Estimates, from a fitted model

# ML-estimated Debye temperature [K]; ML-estimated energy of formation [eV/atom]; ML-estimated volume per atom [Å³]; ML-estimated highest optical phonon frequency [meV]
Ho6CoF2 (P-62m) | 218, -1.3, 22.2, 30
LaCuCd$_3$ | 197, -0.27, 22.8, 21
Al$_3$Cs$_2$P$_3$ | 254, -0.70, 28.0, 60
LaK$_{0.4}$Te$_{1.95}$Se$_{0.05}$ | 165, -1.6, 34.9, 22
SrRu$_4$Ge$_{12}$ | 351, -0.30, 17.47, 37
VAlCu$_2$ | 364, -0.11, 13.08, 39